Estimates for ideal, clean interfaces

LaCd (111)/MgBr2 (0001)
functional: ML-estimated r²SCAN+rVV10
remark: this method failed a lab check: work of separation
W_sep: 0.44 J m-2

RbAlF4 (001)/CaMg2As2 (0001)
functional: ML-estimated r²SCAN+rVV10
W_sep: 0.22 J m-2

P4/mmm MnPt(110) on R-3m RbTmO2(10-14)
functional: ML-estimated r²SCAN+rVV10
remark: this method failed a lab check: work of separation
W_sep: 1.17 J m-2

Pnma Ru4Si3(001) on Pnma NdGaO3(100)
functional: ML-estimated r²SCAN+rVV10
remark: this method failed a lab check: work of separation
W_sep: 2.31 J m-2